# Approximate values from a learned model for real and hypothetical materials (not calculations)

an ML model of a dielectric-dependent hybrid with spin–orbit coupling run on β-Al0.25In0.5Ga1.25O3/β-Al0.75In0.25GaO3 heterostructure, strained to β-Al0.5Ga1.5O3 (010) (remark: this method failed a lab check) finished: conduction band discontinuity ΔE_c (positive if higher in β-Al0.75In0.25GaO3) = 0.88 eV
an ML model of a dielectric-dependent hybrid with spin–orbit coupling run on PbHfO3/PbTiO3 heterostructure, strained to NaTaO3 (001) (remark: this method failed a lab check) finished: conduction band discontinuity ΔE_c (positive if higher in PbTiO3) = -0.38 eV
an ML model of a dielectric-dependent hybrid with spin–orbit coupling run on La0.5Bi0.5InO3/Ba0.5Sr0.5ZrO3 heterostructure, strained to SrTiO3 (001) (remark: this method failed a lab check) finished: conduction band discontinuity ΔE_c (positive if higher in Ba0.5Sr0.5ZrO3) = 0.27 eV
an ML model of a dielectric-dependent hybrid with spin–orbit coupling run on PbZrO3/BiGa0.25Sc0.75O3 heterostructure, strained to PrScO3 (001) (remark: this method failed a lab check) finished: conduction band discontinuity ΔE_c (positive if higher in BiGa0.25Sc0.75O3) = -0.02 eV
an ML model of a dielectric-dependent hybrid with spin–orbit coupling run on β-Al0.25In0.5Ga1.25O3/β-Al0.75In0.5Ga0.75O3 heterostructure, strained to β-Al0.5Ga1.5O3 (001) (remark: this method failed a lab check) finished: conduction band discontinuity ΔE_c (positive if higher in β-Al0.75In0.5Ga0.75O3) = 0.24 eV
an ML model of a dielectric-dependent hybrid with spin–orbit coupling run on Ba0.5Sr0.5ZrO3/SrHf0.75Sn0.25O3 heterostructure, strained to PbSnO3 (001) (remark: this method failed a lab check) finished: conduction band discontinuity ΔE_c (positive if higher in SrHf0.75Sn0.25O3) = 1.04 eV
an ML model of a dielectric-dependent hybrid with spin–orbit coupling run on LaScO3/PbTiO3 heterostructure, strained to NdScO3 (001) (remark: this method failed a lab check) finished: conduction band discontinuity ΔE_c (positive if higher in PbTiO3) = -2.76 eV
an ML model of a dielectric-dependent hybrid with spin–orbit coupling run on YInO3/LaSc0.75In0.25O3 heterostructure, strained to YLuO3 (001) (remark: this method failed a lab check) finished: conduction band discontinuity ΔE_c (positive if higher in LaSc0.75In0.25O3) = 1.56 eV